Calculated results with some random noise added

approximate HSE06 run on zinc-blende CdTe [F-43m], Ga_Cd-In_Cd pair finished: +2/0 charge-state transition energy above the VBM = 1.46 eV
approximate HSE06 run on wurtzite GaN [P63mc], C on N's site next to Li on Ga's site (remark: C_N–Li_Ga can rearrange into a lower defect) finished: position of the +1/-2 level above the VBM = 1.47 eV
approximate HSE06 run on monoclinic HfO2, Sr_Hf-F_i complex (remark: Sr_Hf–F_i(-1) can rearrange into a lower defect; the host may rearrange around Sr_Hf–F_i(-1); Sr_Hf–F_i can rearrange into a lower defect) finished: position of the -1/-3 level above the VBM = 2.44 eV
approximate HSE06 run on wurtzite AlN [P63mc], complex of the Al monovacancy and Hf occupying one Al site at nearest-neighbour separation finished: +2/+1 charge-state transition energy above the VBM = 0.5 eV
approximate HSE06 run on α-Al2O3, N atom occupying an O site beside Ga on the Al site finished: transition level above valence band (+3/+2) = 0.22 eV
approximate HSE06 run on HfZrO4 [Pc], V_Hf defect with one W atom in place of a host Hf atom as its nearest neighbour, an ordered alloy (remark: W_Hf–v_Hf(-5) may not be converged; some electrons of W_Hf–v_Hf(-7) may be the host's own; W_Hf–v_Hf(-7) may not be converged; W_Hf–v_Hf can rearrange into a lower defect; a level of W_Hf–v_Hf may be missing) finished: -5/-7 level relative to the VBM = 5.64 eV
approximate HSE06 run on zinc-blende GaAs [F-43m], arsenic replacing a gallium atom next to selenium in place of one arsenic atom (remark: at or just beyond a band edge in HSE06) finished: transition level above valence band (+1/-1) = 1.3 eV
approximate HSE06 run on alpha-quartz SiO2 [P3221], N substituting for O and the C_Si substitutional defect side by side finished: ε(0/-1) above the valence band maximum = 4.07 eV
approximate HSE06 run on monoclinic ZrO2, Y substituting for Zr (remark: the host may rearrange around Y_Zr(+1)) finished: ε(+1/0) referenced to the valence band edge = 0.43 eV
approximate HSE06 run on beta-Si3N4 [P63/m], C_Si-O_i pair (remark: C_Si–O_i(0) can rearrange into a lower defect; C_Si–O_i can rearrange into a lower defect) finished: transition level above valence band (0/-2) = 2.64 eV
approximate HSE06 run on C [Fd-3m], P_C-Si_C complex (remark: the host may rearrange around P_C–Si_C(-3)) finished: thermodynamic charge transition level (-1/-3) from the valence band = 5.47 eV
approximate HSE06 run on wurtzite ZnO, N on the O sublattice adjacent to Li at an interstitial site finished: transition level above valence band (+1/0) = 1.27 eV
approximate HSE06 run on 2H-WSe2 [P63/mmc], V_W-V_W complex (remark: the host may rearrange around v_W–v_W(-1)) finished: transition level for -1/-2 relative to the VBM = 1.39 eV
approximate HSE06 run on c-In2O3, Sn on In's site next to a vacancy of In (remark: the host may rearrange around Sn_In–v_In(+2); the host may rearrange around Sn_In–v_In(+1)) finished: ε(+2/+1) above the valence band maximum = 0.74 eV
approximate HSE06 run on silicon, nearest-neighbor pair of interstitial hydrogen and a Sn_Si substitution finished: transition level for +1/-1 relative to the VBM = 0.94 eV
approximate HSE06 run on α-SnO [P4/nmm], Y on Sn's site next to a vacancy of O (remark: Y_Sn–v_O(+1) has rearranged away from the named sites; Y_Sn–v_O(-1) has rearranged away from the named sites; at or just beyond a band edge in HSE06) finished: thermodynamic charge transition level (+1/-1) from the valence band = 0.46 eV
approximate HSE06 run on zinc-blende SiGe [F-43m], Sn on Ge's site next to a vacancy of Si, an ordered alloy finished: 0/-1 charge-state transition energy above the VBM = 0.41 eV
approximate HSE06 run on 4H-SiC [P63mc], vacant Si site next to the Ga-on-Si substitution (remark: Ga_Si–v_Si(0) can rearrange into a lower defect; Ga_Si–v_Si(-1) can rearrange into a lower defect; Ga_Si–v_Si can rearrange into a lower defect) finished: 0/-1 level relative to the VBM = 1.06 eV